Estimates for ideal, clean interfaces

We ran ML-r2SCAN+rVV10 on the AuSn4 (001)/Zr (0001) interface and found that its work of separation is 2.84 J/m².

We ran ML-r2SCAN+rVV10 on the CdSnAs2 (100)/CaCl2 (010) interface and found that its work of separation is 0.33 J/m².

When Pm-3m RuAl(110) on Fm-3m HfC(100) is calculated with ML-r2SCAN+rVV10, the work of separation is 3.11 J/m².

We ran ML-r2SCAN+rVV10 on the Ti8C5 (0001)/LuIr2 (111) interface and found that its work of separation is 5.62 J/m².

When the LuRh2 (110)/DyH2 (110) interface is calculated with ML-r2SCAN+rVV10, the work of separation is 2.74 J/m².

When the YBO3 (100)/Sc4C3 (110) interface is calculated with ML-r2SCAN+rVV10, the work of separation is 2.18 J/m².

We ran ML-r2SCAN+rVV10 on Ta (110) bonded to Y2SiO5 (−111) (remark: this method failed a lab check: a work of adhesion's change between two substrates) and found that its work of separation is 1.58 J/m².

We ran ML-r2SCAN+rVV10 on the SrSe (100)/LaNbO4 (22-1) interface and found that its work of separation is 0.73 J/m².

When Fm-3m Pd(100) on Pnma NiGe(011) is calculated with ML-r2SCAN+rVV10, the work of separation is 3.47 J/m².

When the LiC (011)/Sm2O2Se (01-11) interface is calculated with ML-r2SCAN+rVV10, the work of separation is 0.6 J/m².

We ran ML-r2SCAN+rVV10 on the BiGaO3 (100)/ScNbO4 (010) interface and found that its work of separation is 1.42 J/m².

We ran ML-r2SCAN+rVV10 on the Mo2C (101)/AlB2-type YSi2 (10-10) interface and found that its work of separation is 3.37 J/m².